Estimates for ideal, clean interfaces

{"formula": "Pm3̄m TmAu(111)/P2₁/c MoO₂(101̄)", "xc": "ML-predicted r2SCAN+rVV10", "work of separation [J/m²]": 2.56}
{"formula": "Pm3̄m HfIr₃(100)/P6₃/mmc BaAgP(101̄0)", "xc": "ML-predicted r2SCAN+rVV10", "remark": "this method failed a lab check: work of separation", "work of separation [J/m²]": 3.09}
{"formula": "R3̄m As(0001)/P6₃/mcm Zr₅Al₃C(101̄1)", "xc": "ML-predicted r2SCAN+rVV10", "work of separation [J/m²]": 2.42}
{"formula": "Fm-3m HfN(100) on P213 PdGa(100)", "xc": "ML-predicted r2SCAN+rVV10", "work of separation [J/m²]": 2.44}
{"formula": "R3̄ SbI₃(0001)/P3̄m1 MgI₂(0001)", "xc": "ML-predicted r2SCAN+rVV10", "work of separation [J/m²]": 0.21}
{"formula": "Fm3̄m HfN(100)/Pna2₁ MgSiN₂(010)", "xc": "ML-predicted r2SCAN+rVV10", "remark": "this method failed a lab check: work of separation", "work of separation [J/m²]": 1.75}
{"formula": "F4̄3m TaRuSb(110)/Ama2 Sr₂SnS₄(100)", "xc": "ML-predicted r2SCAN+rVV10", "work of separation [J/m²]": 1.53}
{"formula": "Fm3̄m Cu(100)/P3̄m1 Ta₂C(101̄0)", "xc": "ML-predicted r2SCAN+rVV10", "work of separation [J/m²]": 4.39}
{"formula": "Tl(0001) on a zircon-structured ZrSiO₄(101) substrate", "xc": "ML-predicted r2SCAN+rVV10", "remark": "this method failed a lab check: a work of adhesion's change between two substrates", "work of separation [J/m²]": 0.78}
{"formula": "Pnma Sb₂S₃(100)/Pm3̄m CsCl(100)", "xc": "ML-predicted r2SCAN+rVV10", "work of separation [J/m²]": 0.22}
{"formula": "P6/mmm YbSi₂(101̄1)/Pbam Ru₅Si₃(010)", "xc": "ML-predicted r2SCAN+rVV10", "work of separation [J/m²]": 3.61}
{"formula": "Pm3̄m SrHg(110)/P6/mmm VB₂(101̄1)", "xc": "ML-predicted r2SCAN+rVV10", "work of separation [J/m²]": 2.05}
{"formula": "Pa3̄ PdAs₂(111)/R3̄m Sb₂Te₃(0001)", "xc": "ML-predicted r2SCAN+rVV10", "remark": "this method failed a lab check: work of separation", "work of separation [J/m²]": 0.86}
{"formula": "F4̄3m ZrCoBi(110)/R3c BiAlO₃(112̄0)", "xc": "ML-predicted r2SCAN+rVV10", "work of separation [J/m²]": 2.37}
{"formula": "P63/mmc LiO(0001) on P63mc GaN(0001)A", "xc": "ML-predicted r2SCAN+rVV10", "work of separation [J/m²]": 1.77}
{"formula": "Im3̄m Li(110)/F4̄3m AlSb(110)", "xc": "ML-predicted r2SCAN+rVV10", "remark": "this method failed a lab check: work of separation", "work of separation [J/m²]": 1.33}